Surrogate-model predictions for possibly hypothetical materials.

ML-r2SCAN run on orthorhombic Mg₂Ta₂ReSi₆H₁₂ (space group Cmmm, No. 65) finished: estimated bandgap energy = 0.00 eV
ML-r2SCAN run on amorphous Hf77Ba16Al7 oxide (remark: a learned potential made the glass) finished: DC dielectric constant = 16.8
ML-r2SCAN run on monoclinic Mg₈RhZn₂ (space group C2/m, No. 12) finished: ΔEf = -0.14 eV per atom
ML-r2SCAN+rVV10 with HSE06 band edges run on monoclinic BeSi₂Sb₂ (space group C2, No. 5), vacant Be site (Va_Be) (remark: further charges may be stable) finished: (0/−) level relative to the valence band maximum = 0.11 eV
ML-r2SCAN with HSE06 band edges run on MgSiP2 (space group Pna21), O on P's site (remark: further charges may be stable) finished: (0/−) level relative to the valence band maximum = 1.53 eV
ML-r2SCAN+rVV10 run on black arsenic, dilute O on a lattice site (O_As) finished: solution energy relative to the elemental solute = 0.37 eV
ML-r2SCAN+rVV10 with HSE06 band edges run on Mo(110) on HfGeO4(001) (scheelite structure) finished: Schottky barrier to the conduction band = 1.95 eV
ML-HSE06 with spin-orbit coupling where it matters, over all directions run on tetragonal Ba₃Hf₂O₇ (space group I4/mmm, No. 139) finished: conduction-band effective mass = 0.61 m0